According to ML-r2SCAN, orthorhombic Se₃PtAu (space group Cmmm, no. 65) has a N(EF) with SOC of 0.287 per eV per atom.